Approximate values: calculated results with some random noise added.

In the approximate HSE06 description of S substituting for Ge or Si at the interface between Si0.5Ge0.5 and the Ge(001) substrate (2D concentration of 1.55×10¹⁴ atoms per cm²) (remark: the alloy is an ordered stand-in), the energy change on moving the impurity from the main interface site to a substitutional site in the germanium interior is 0.2 eV.
Method: approximate HSE06; property: segregation energy E_seg from the Al0.5Ga0.5As interior; structure: the Al0.5Ga0.5As/GaAs(001) heterostructure with an interfacial As atom replaced by Te (2D concentration of 1.56×10¹⁴ atoms per cm²); value: about 0.05 eV.
The approximate r2SCAN value of the segregation energy E_seg from the In0.5Ga0.5P interior for substitutional Ge on the Ga or In site at the In0.5Ga0.5P/GaAs(001) heterointerface (2D concentration of 0.78×10¹⁴ atoms per cm²) is -0.2 eV.
Note on SrSnO3/LaLuO3, coherently strained to (001)-oriented BaSnO3: valence band offset of SrSnO3 with respect to LaLuO3 with approximate dielectric-dependent hybrid with spin–orbit coupling is about -0.72 eV.
